Estimates for ideal, clean interfaces

Task: estimate the estimated r2SCAN+rVV10 result for the Co (0001) (P63/mmc)/GaO2H (100) (Pnma) interface (remark: this method failed a lab check: work of separation).
Answer: work of separation 0.81 J/m^2